Estimated by a model fitted to DFT

surrogate r²SCAN+rVV10 predicts that the P6_3/m Si3N4(10-10)/P-3m1 SrMg2Bi2(10-11) interface has an ideal work of separation of 1.7 J m⁻².
surrogate r²SCAN+rVV10 predicts that the I-42d CaGeN2(110)/F-43m AlAs(110) interface has an ideal work of separation of 1 J m⁻².
surrogate r²SCAN+rVV10 predicts that the Fm-3m LuS(100)/C2/c CaAl4O7(110) interface (remark: this method failed a lab check: work of separation) has an ideal work of separation of 1.7 J m⁻².
surrogate r²SCAN+rVV10 predicts that the P4/nmm Ta2Se(001)/Pnnm OsSb2(101) interface (remark: this method failed a lab check: work of separation) has an ideal work of separation of 0.8 J m⁻².
surrogate r²SCAN+rVV10 predicts that the I4/mmm In(101)/P6_322 Ni3N(0001) interface has an ideal work of separation of 3 J m⁻².
surrogate r²SCAN+rVV10 predicts that the P3_121 IrGe4(10-11)/Pm-3m Pd3Sn(110) interface has an ideal work of separation of 2.8 J m⁻².
surrogate r²SCAN+rVV10 predicts that the Im-3m K(110)/I23 Bi12GeO20(110) interface (remark: this method failed a lab check: work of separation) has an ideal work of separation of 1.1 J m⁻².
surrogate r²SCAN+rVV10 gives the Pm-3m ThRh3(100)/Fm-3m Rb2Te(110) interface (remark: this method failed a lab check: work of separation) an ideal work of separation of 1.2 J m⁻².
surrogate r²SCAN+rVV10 gives the Fm-3m Ir(110)/Fm-3m PbTe(110) interface (remark: this method failed a lab check: work of separation) an ideal work of separation of 2.3 J m⁻².
surrogate r²SCAN+rVV10 predicts that the Fm-3m Pt(110)/Fd-3m Ge(110) interface (remark: this method failed a lab check: work of separation) has an ideal work of separation of 4.1 J m⁻².
surrogate r²SCAN+rVV10 predicts that I-42d ZnSnP2(101) on P63/mmc WS2(0001) has an ideal work of separation of 0.2 J m⁻².
surrogate r²SCAN+rVV10 predicts that the Cmcm CaTi2O4(010)/Pnma LaYO3(110) interface (remark: this method failed a lab check: work of separation) has an ideal work of separation of 2.1 J m⁻².
surrogate r²SCAN+rVV10 gives the P2_13 CoSi(100)/P6_3/mmc Lu(0001) interface an ideal work of separation of 3.9 J m⁻².
surrogate r²SCAN+rVV10 gives I41/amd Mo2N(100) on P-6m2 TaN(10-10) an ideal work of separation of 3.9 J m⁻².
surrogate r²SCAN+rVV10 gives P213 PtAl(111) on P3221 CaIr2P2(0001) (remark: this method failed a lab check: work of separation) an ideal work of separation of 2.9 J m⁻².
surrogate r²SCAN+rVV10 predicts that the Im-3m Cs(100)/Pm-3m TbZn(100) interface has an ideal work of separation of 0.7 J m⁻².